At the ML-r²SCAN level, the (10-11) facet of FeAs in P6/mmm shows a vacuum work function of 4.77 eV.
At the ML-r²SCAN level, the (100) facet of Zr3Co in C2/m shows a vacuum work function of 3.41 eV.